Estimates for ideal, clean interfaces

WN(0001) (P6̄m2)/ZrS₃(001) (P2₁/m) interface by estimated r2SCAN+rVV10 (remark: this method failed a lab check: work of separation) -> work of separation 2.63 J/m²
P63/mmc Re(10-10) on P-62m Pd2Si(10-10) by estimated r2SCAN+rVV10 -> work of separation 4.24 J/m²
Ta(111) (Im3̄m)/Nb₂GaC(0001) (P6₃/mmc) interface by estimated r2SCAN+rVV10 -> work of separation 4.41 J/m²
R-3m Bi(01-12) on P213 RhSi(100) by estimated r2SCAN+rVV10 -> work of separation 1.51 J/m²
Im-3m Na(110) on F-43m TiNiSn(110) by estimated r2SCAN+rVV10 (remark: this method failed a lab check: work of separation) -> work of separation 1.5 J/m²
PdTe₂(0001) (P3̄m1)/BaMg₂Bi₂(0001) (P3̄m1) interface by estimated r2SCAN+rVV10 (remark: this method failed a lab check: work of separation) -> work of separation 0.7 J/m²
K(110)/MgO(001) by estimated r2SCAN+rVV10 (remark: this method failed a lab check: a work of adhesion's change between two substrates) -> work of separation 0.23 J/m²
Ti₉Se₂(010) (Pbam)/Ag₂SiO₃(010) (P2₁2₁2₁) interface by estimated r2SCAN+rVV10 (remark: this method failed a lab check: work of separation) -> work of separation 2.86 J/m²
Ir(111)/HfGeO₄(112) by estimated r2SCAN+rVV10 (remark: this method failed a lab check: a work of adhesion's change between two substrates) -> work of separation 1.78 J/m²
In(110) (I4/mmm)/BaMg₂P₂(0001) (P3̄m1) interface by estimated r2SCAN+rVV10 (remark: this method failed a lab check: work of separation) -> work of separation 0.75 J/m²
KI(100) (Fm3̄m)/Sr₂GeSe₄(010) (Ama2) interface by estimated r2SCAN+rVV10 -> work of separation 0.3 J/m²
Pt(110) (Fm3̄m)/Pt₂Si(112) (I4/mmm) interface by estimated r2SCAN+rVV10 -> work of separation 4.17 J/m²